Estimated by a model fitted to DFT

| formula | method | remark | interface separation energy [J/m²] |
|---|---|---|---|
| Ca(100)/MgAg(111) | ML-r²SCAN+rVV10 | - | 1.78 |
| Pt3Ge2(101)/Ni2Si(100) | ML-r²SCAN+rVV10 | - | 3.01 |
| Fm-3m Au(110) on R-3c CaCO3(0001) | ML-r²SCAN+rVV10 | this method failed a lab check: work of separation | 0.57 |
| hexagonal CdSe(0001)A/RbLaS2(0001) | ML-r²SCAN+rVV10 | - | 0.21 |